Estimates for ideal, clean interfaces

When the hexagonal Ta3AlC2(0001)/monoclinic Pt3Si(110) interface is calculated with ML-r²SCAN+rVV10, the work of separation is 5.4 J/m^2.
When Cmce P(010) on P-4m2 Ga2AsP(112) [zincblende (110)] is calculated with ML-r²SCAN+rVV10, the work of separation is 0.26 J/m^2.
We ran ML-r²SCAN+rVV10 on the rutile-type IrO2(101)/grossite CaAl4O7(100) interface (remark: this method failed a lab check: work of separation) and found that its work of separation is 1.49 J/m^2.
When the face-centered cubic Au(111)/orthorhombic Cu2SnTe3(101) interface is calculated with ML-r²SCAN+rVV10, the work of separation is 1.26 J/m^2.
When the interface between Rh(111) and CdF2(110) (fluorite type) is calculated with ML-r²SCAN+rVV10 (remark: this method failed a lab check: a work of adhesion's change between two substrates), the work of separation is 1.22 J/m^2.
When the tetragonal Nb5Se4(100)/monoclinic HgCdO2(11-1) interface is calculated with ML-r²SCAN+rVV10 (remark: this method failed a lab check: work of separation), the work of separation is 1.22 J/m^2.
We ran ML-r²SCAN+rVV10 on the body-centered cubic Nb(110)/A15 W(110) interface and found that its work of separation is 4.96 J/m^2.
We ran ML-r²SCAN+rVV10 on the rhombohedral Sb(0001)/simple cubic Po(100) interface and found that its work of separation is 0.47 J/m^2.
When I4/mmm ZrH2(101) on Fm-3m Au(111) is calculated with ML-r²SCAN+rVV10, the work of separation is 2.27 J/m^2.
We ran ML-r²SCAN+rVV10 on the cubic PtSn2(111)/tetragonal TlSe(100) interface (remark: this method failed a lab check: work of separation) and found that its work of separation is 0.71 J/m^2.
We ran ML-r²SCAN+rVV10 on Cmcm Nb2B3(010) on P2/c InNbO4(010) (remark: this method failed a lab check: work of separation) and found that its work of separation is 2.91 J/m^2.
We ran ML-r²SCAN+rVV10 on the orthorhombic BiInO3(100)/cubic InP(110) interface and found that its work of separation is 1.32 J/m^2.
When I4/mcm Mo2B(101) on P63/mmc Re(10-10) is calculated with ML-r²SCAN+rVV10, the work of separation is 5.98 J/m^2.
We ran ML-r²SCAN+rVV10 on F-43m ZnTe(110) on Fd-3m Gd2Sn2O7(110) and found that its work of separation is 0.39 J/m^2.
When the hexagonal Ru7B3(0001)/trigonal Ni2In3(01-11) interface is calculated with ML-r²SCAN+rVV10, the work of separation is 3.36 J/m^2.
When Fd-3m Si(111) on F-43m BeS(110) is calculated with ML-r²SCAN+rVV10, the work of separation is 0.98 J/m^2.
When the orthorhombic Zr3AlN(010)/monoclinic Cu6Sn5(001) interface is calculated with ML-r²SCAN+rVV10, the work of separation is 3.32 J/m^2.
We ran ML-r²SCAN+rVV10 on P21/m MoTe2(001) on Pm-3m NdHg(111) and found that its work of separation is 1.3 J/m^2.
When the interface between Zr(0001) and PbF2(110) (fluorite type) is calculated with ML-r²SCAN+rVV10 (remark: this method failed a lab check: a work of adhesion's change between two substrates), the work of separation is 2.48 J/m^2.
We ran ML-r²SCAN+rVV10 on the tetragonal TiAl3(001)/cubic TmAu(100) interface and found that its work of separation is 2.96 J/m^2.
When P6/mmm ScB2(11-20) on F-43m ScPtSb(110) is calculated with ML-r²SCAN+rVV10 (remark: this method failed a lab check: work of separation), the work of separation is 2.61 J/m^2.
We ran ML-r²SCAN+rVV10 on the tetragonal InGaAs2(100) [zincblende (110)]/cubic BaSnO3(110) interface and found that its work of separation is 1.37 J/m^2.
When P63/mmc Zr3Al3C5(0001) on Cm ScAl3N4(010) [wurtzite (11-20)] is calculated with ML-r²SCAN+rVV10 (remark: this method failed a lab check: work of separation), the work of separation is 2.3 J/m^2.
We ran ML-r²SCAN+rVV10 on the β-BeO2H2(011)/high-temperature BaGeO3(001) interface and found that its work of separation is 0.82 J/m^2.
We ran ML-r²SCAN+rVV10 on I-4 ZnGa2Te4(100) on P-43m Cu3TaTe4(100) and found that its work of separation is 0.44 J/m^2.
When the tetragonal Ta2Ni(110)/trigonal CaMg2As2(10-11) interface is calculated with ML-r²SCAN+rVV10 (remark: this method failed a lab check: work of separation), the work of separation is 2.21 J/m^2.
We ran ML-r²SCAN+rVV10 on the trigonal HfTe2(0001)/orthorhombic CaCl2(100) interface (remark: this method failed a lab check: work of separation) and found that its work of separation is 0.15 J/m^2.
When the oP10-CrB4(100)/cubic Pd3Sn(100) interface is calculated with ML-r²SCAN+rVV10, the work of separation is 4.24 J/m^2.
We ran ML-r²SCAN+rVV10 on the hexagonal HfB2(10-11)/rhombohedral Pt2Te3(0001) interface and found that its work of separation is 1.18 J/m^2.
When the B2 SmRh(100)/cubic Ca(100) interface is calculated with ML-r²SCAN+rVV10, the work of separation is 2.47 J/m^2.
We ran ML-r²SCAN+rVV10 on P42/mnm MgF2(110) on I-42d AgAlSe2(101) and found that its work of separation is 0.73 J/m^2.
We ran ML-r²SCAN+rVV10 on the cubic LuMg(100)/face-centered cubic Pd(100) interface and found that its work of separation is 4.83 J/m^2.